Approximate values from a learned model for materials that may not exist (not first-principles results):

## amorphous Ba35H32Al27Ti6 oxide
ML-r2SCAN+rVV10 results
remark: a learned potential made the glass
E-modulus: 51.6 GPa

## amorphous La78Hf22 oxide
ML-r2SCAN+rVV10 results
remark: a learned potential made the glass
E-modulus: 88 GPa

## In2O3–GeO2–Ga2O3–Ta2O5 glass (29.5 mol% In2O3, 45 mol% GeO2, 17.1 mol% Ga2O3, 8.5 mol% Ta2O5)
ML-r2SCAN+rVV10 results
remark: a learned potential made the glass
E-modulus: 96 GPa

## amorphous Ge48Ba26Si15La11 oxide
ML-r2SCAN+rVV10 results
remark: a learned potential made the glass
E-modulus: 57 GPa

## HfO2–ZnO glass (74 mol% HfO2, 26 mol% ZnO)
ML-r2SCAN+rVV10 results
remark: a learned potential made the glass
E-modulus: 137 GPa

## Ge29Si10Sb10Se51 glass (at.%)
ML-r2SCAN+rVV10 results
remark: a learned potential made the glass
E-modulus: 24.7 GPa

## amorphous As9Sb4S63Se24
ML-r2SCAN+rVV10 results
remark: a learned potential made the glass
E-modulus: 11.4 GPa

## Bi2O3–MgO glass (73.9 mol% Bi2O3, 26.1 mol% MgO)
ML-r2SCAN+rVV10 results
remark: a learned potential made the glass
E-modulus: 44.6 GPa